Estimates, from a fitted model

Columns: ML-estimated volume per atom [Å³]; ML-estimated linear thermal expansion coefficient [10⁻⁶/K]; ML-estimated Debye temperature θ_D [kelvin]; ML-estimated bulk modulus [GPa]; ML-estimated enthalpy of formation [eV/atom]
SrLa2PtO5 (space group P4/mbm): 15.0, 10.9, 336, 131, -2.94
Cs2GdO3: 23, 19.0, 207, 45.2, -2.38
CsCuCO3F: 15.3, 17.6, 267, 36.0, -1.76
NbGeSe: 18.2, 10.4, 337, 94, -0.71
Rb2HgBr2N2O12: 16.1, 37.8, 195, 21.1, -0.56
NaTbZr2S6: 23, 13.8, 272, 47.9, -1.91
I5N2O8: 21, 32.3, 152, 16.2, -0.12
VCo2Ge (space group Fm-3m): 12.0, 11.4, 379, 207, -0.32